Neural-network predictions for possibly hypothetical materials:

We ran ML-r2SCAN on Cd₄Mg₄S₅Se₃ (C2/c) and found that its estimated band gap is 2.12 eV.

We ran ML-r2SCAN on amorphous Si–Hf–O–N (19.1 at.% Si, 15.6 at.% Hf, 56.8 at.% O and 8.5 at.% N) (remark: a learned potential made the glass) and found that its static dielectric constant is 9.7.

We ran an ML model of a learned potential on amorphous SiTeS (atomic ratio Si:Te:S = 37:26:37) and found that its density is 2.74 g/cm³.

We ran ML-r2SCAN+rVV10 with HSE06 band edges on P4₁2₁2 SiO₂ (001) with a P6₃/mmc Cd (101̄0) overlayer (remark: this method failed a lab check) and found that its electron barrier is 3.32 eV.

When Ba₂LiN₄Re(101̄) surface (P2₁/m) (from the bulk band edges) is calculated with ML-r2SCAN, the ionization potential is 2.71 eV.

We ran ML-r2SCAN on the interface between Sc₃Si₅ and InAlAs₂ (001) and found that its interface energy is 0.22 J/m².

When a fluorine dopant on an oxygen site (F_O) in CsGe₃O₂₅PaRb₂V₆ (C2/m) (at the allowed chemical potentials that minimize its formation energy) is calculated with ML-r2SCAN with HSE06 band edges (remark: further charges may be stable), the formation energy with Fermi level in mid gap is -0.09 eV.

When CsGa3S5 (P3m1) is calculated with ML-r2SCAN, the static permittivity is 9.8.